Calculated results with some random noise added

We ran approximate HSE06 hybrid DFT on Be replacing B complexed with C replacing As in cubic boron arsenide and found that its association energy for Be_B^- + C_As^- + h⁺ -> (Be_B-C_As)^- (positive if bound) is 0.77 eV. When C on O's site next to Ti on Hf's site in HfO2 (Pca21) is calculated with approximate HSE06 hybrid DFT, the association energy for C_O^2- + Ti_Hf^- -> (C_O-Ti_Hf)^3- (positive if bound) is -0.06 eV. We ran approximate HSE06 hybrid DFT on Cu on Ga's site next to Se on As's site in zinc-blende GaAs (F-43m) and found that its acceptor ionization energy (0/−) is -0.24 eV. When Al replacing Ge complexed with an O vacancy defect in alpha-quartz germanium dioxide (P3_121) is calculated with approximate HSE06 hybrid DFT, the association energy for Al_Ge^- + v_O^2+ -> (Al_Ge-v_O)^+ (positive if bound) is 1.52 eV. When As on Si's site next to interstitial C in 4H-SiC (P63mc) is calculated with approximate HSE06 hybrid DFT, the charge-state transition level (2+/+) referenced to the VBM is 0.95 eV. We ran approximate HSE06 hybrid DFT on Mg replacing Al complexed with H at an interstitial site in α-alumina (R-3c) and found that its association energy for neutral pair from neutral constituents (positive if bound) is 6.64 eV. We ran approximate HSE06 hybrid DFT on Al replacing Si complexed with C replacing Si in alpha-quartz silica (P3_221) and found that its association energy for Al_Si^- + C_Si^0 -> (Al_Si-C_Si)^- (positive if bound) is 0.16 eV. When a Sn vacancy defect in tetragonal rutile tin dioxide is calculated with approximate HSE06 hybrid DFT (remark: v_Sn(0) can rearrange into a lower defect; the host may rearrange around v_Sn(0); the host may rearrange around v_Sn(-1); v_Sn can rearrange into a lower defect), the acceptor ionization energy (0/−) is 2.33 eV. When a Ga-on-Sb antisite defect complexed with Zn replacing Ga in zinc blende gallium antimonide (F-43m) is calculated with approximate HSE06 hybrid DFT, the charge-state transition level (−/2−) referenced to the VBM is 0.56 eV. We ran approximate HSE06 hybrid DFT on substitutional Bi complexed with N at an interstitial site in diamond cubic silicon and found that its association energy for neutral pair from neutral constituents (positive if bound) is 1.5 eV. When N replacing O complexed with Sc replacing Zr in baddeleyite (zirconia) is calculated with approximate HSE06 hybrid DFT, the charge-state transition level (+/2−) referenced to the VBM is 1.69 eV. When Mg replacing In complexed with N replacing O in bixbyite indium oxide (Ia-3) is calculated with approximate HSE06 hybrid DFT, the charge-state transition level (2+/+) under the CBM is 0.99 eV. When In on Ga's site next to interstitial Ga in wurtzite GaN (P63mc) is calculated with approximate HSE06 hybrid DFT, the charge-state transition level (3+/+) referenced to the VBM is 2.49 eV. When Si replacing Hf complexed with Ta replacing Hf in ordered Hf0.5Zr0.5O2 (Pc) (long-range-ordered alloy) is calculated with approximate HSE06 hybrid DFT (remark: some electrons of Si_Hf–Ta_Hf(-2) may be the host's own), the charge-state transition level (−/2−) referenced to the VBM is 5.36 eV. When substitutional As complexed with substitutional Si in cubic diamond (carbon) is calculated with approximate HSE06 hybrid DFT, the association energy for As_C^+ + Si_C^0 -> (As_C-Si_C)^+ (positive if bound) is -1.94 eV. We ran approximate HSE06 hybrid DFT on a Ga-on-Zn antisite defect complexed with an In vacancy defect in IGZO (P2/m) (long-range-ordered alloy) (remark: Ga_Zn–v_In(+2) can rearrange into a lower defect; the host may rearrange around Ga_Zn–v_In(+2); a lower state of Ga_Zn–v_In(+2) may be missing; Ga_Zn–v_In can rearrange into a lower defect; the host may rearrange around v_In(0)) and found that its association energy for Ga_Zn^+ + v_In^0 + h⁺ -> (Ga_Zn-v_In)^2+ (positive if bound) is 0.76 eV. When O on N's site next to interstitial H in BN (F-43m) is calculated with approximate HSE06 hybrid DFT, the association energy for O_N^+ + H_i^+ -> (O_N-H_i)^2+ (positive if bound) is -0.55 eV. When a Ca vacancy defect in fluorite calcium fluoride is calculated with approximate HSE06 hybrid DFT, the charge-state transition level (−/2−) under the CBM is 7.38 eV. We ran approximate HSE06 hybrid DFT on Ge replacing Si complexed with O replacing N in β-silicon nitride (remark: the host may rearrange around Ge_Si–O_N(-3); some electrons of Ge_Si–O_N(-3) may be the host's own) and found that its charge-state transition level (−/3−) referenced to the VBM is 5.25 eV. When F replacing O complexed with N replacing O in rhombohedral lanthanum aluminate is calculated with approximate HSE06 hybrid DFT, the charge-state transition level (5+/4+) referenced to the VBM is 0.02 eV. When O replacing N complexed with interstitial N in wurtzite aluminum nitride (P6_3mc) is calculated with approximate HSE06 hybrid DFT (remark: O_N–N_i(+3) is lower with its parts further apart; the host may rearrange around O_N–N_i(+3)), the association energy for O_N^+ + N_i^2+ -> (O_N-N_i)^3+ (positive if bound) is -2.15 eV. When Si replacing In complexed with an In vacancy defect in cubic indium phosphide (F-43m) is calculated with approximate HSE06 hybrid DFT (remark: Si_In–v_In(+1) can rearrange into a lower defect; the host may rearrange around Si_In–v_In(+1); Si_In–v_In can rearrange into a lower defect; v_In(0) can rearrange into a lower defect; the host may rearrange around v_In(0); v_In can rearrange into a lower defect), the association energy for Si_In^+ + v_In^0 -> (Si_In-v_In)^+ (positive if bound) is -0.46 eV. When Li replacing Zn complexed with S replacing O in wurtzite zinc oxide is calculated with approximate HSE06 hybrid DFT (remark: Li_Zn–S_O(+5) can rearrange into a lower defect; Li_Zn–S_O(+5) may not be converged; Li_Zn–S_O(+3) has rearranged away from the named sites; Li_Zn–S_O(+3) may not be converged), the charge-state transition level (5+/3+) referenced to the VBM is -0.18 eV. We ran approximate r2SCAN meta-GGA on migration of the In interstitial in bixbyite scandium oxide (Ia-3) (q=+3) and found that its three-dimensional migration energy is 1.65 eV.